Estimated by a model fitted to DFT

{"formula": "SiC", "sg": "P63mc", "case": "La migration by the vacancy mechanism, 4H, on Si's site, paired with a vacancy of Si, charge +1", "xc": "ML-estimated HSE", "migration barrier [eV]": 5.74}
{"formula": "ZrSiO4", "sg": "I41/amd", "case": "Pd migration by the interstitial mechanism, zircon-type, charge 0", "xc": "ML-HSE", "migration barrier [eV]": 0.13}